Neural-network predictions for known or invented materials (not calculations):

ML-r2SCAN+rVV10 gives AlHfInO₅ in P2/m a mh* of 3.18 m_e.
ML-r2SCAN meta-GGA predicts that Mn₁₅O₁₆ in Cmmm has a mh* of 2.95 m_e.
ML-r2SCAN+U gives Ca₂O₅Y₂ in Ima2 a mh* of 1.37 m_e.
ML-HSE06 with spin-orbit coupling where it matters, averaged at 300 K, over all directions predicts that Cd₄OSe₃ in I4̄2m (carriers: holes) has a ⟨mh*⟩ (HSE06) of 0.81 m_e.
ML-r2SCAN+U predicts that Ra3TiCo2Si3O13 in P21/m has a mh* of 16.6 m_e.
ML-r2SCAN+rVV10 predicts that BrCl₂Cs₆F₁₅Nb₃ in I4mm has a mh* of 31.4 m_e.
ML-r2SCAN+rVV10 predicts that C₂H₇N₄NaO₂ in Pnma has a mh* of 7.9 m_e.
ML-r2SCAN meta-GGA gives BiIn₃O₆ in Pca2₁ a mh* of 3.16 m_e.
ML-r2SCAN+rVV10 gives F₂Ge in Cc a mh* of 2.55 m_e.
ML-r2SCAN meta-GGA predicts that Sr2MgAlN3 in P212121 has a mh* of 3.13 m_e.
ML-r2SCAN meta-GGA gives MgO₄Sc₂ in I4̄2d a mh* of 3.04 m_e.
ML-r2SCAN+rVV10 gives Zn2AuSbO6 in Ibca a mh* of 2.78 m_e.
ML-r2SCAN meta-GGA gives As₁₀O₁₈Rb in P2₁/c a mh* of 8.5 m_e.
ML-r2SCAN meta-GGA gives Be₃H₉La in C222₁ a mh* of 1.23 m_e.
ML-r2SCAN meta-GGA predicts that Ac₂Ge₂O₇ in P2₁2₁2₁ has a mh* of 10.7 m_e.
ML-r2SCAN+U gives AlH₂O₆P₂Rb in P6₃mc a mh* of 2.94 m_e.
ML-r2SCAN+rVV10 gives Br₃H₂Tl in P1̄ a mh* of 1.38 m_e.
ML-r2SCAN+rVV10 predicts that MgSnI4 in C2/m has a mh* of 0.72 m_e.
ML-r2SCAN meta-GGA predicts that F₃SnTl in Cc has a mh* of 1.92 m_e.
ML-r2SCAN+U gives CdCoHO₅Sb in Pnma a mh* of 6.8 m_e.
ML-r2SCAN meta-GGA predicts that Ba2Mg3F10 in C2/m has a mh* of 13.4 m_e.
ML-r2SCAN+U predicts that CoHfO₆Pd in P4₂nm has a mh* of 3.6 m_e.
ML-r2SCAN+U gives KAl7Cu4P12O45 in P-4m2 a mh* of 12.2 m_e.
ML-r2SCAN+U gives Ba5Nd8Mn4Se21 in I4/m a mh* of 4.8 m_e.
ML-r2SCAN meta-GGA predicts that AsFO₄RbY in Pna2₁ has a mh* of 12.0 m_e.
ML-r2SCAN meta-GGA predicts that MgSe in F4̄3m has a mh* of 1.31 m_e.
ML-r2SCAN+rVV10 gives RbMg(NH)(NH2) in Fd-3m a mh* of 2.36 m_e.
ML-r2SCAN+rVV10 predicts that C₁₆H₁₀O₄ in P1̄ has a mh* of 5.1 m_e.
ML-r2SCAN meta-GGA predicts that InS₂ in C2/m has a mh* of 0.96 m_e.
ML-r2SCAN meta-GGA predicts that ILiO₆Sr₂ in Fm3̄m has a mh* of 2.14 m_e.
ML-r2SCAN+rVV10 gives BrHOSn in P1̄ a mh* of 1.07 m_e.
ML-r2SCAN+rVV10 gives La2NaInSe5 in Cmc21 a mh* of 1.03 m_e.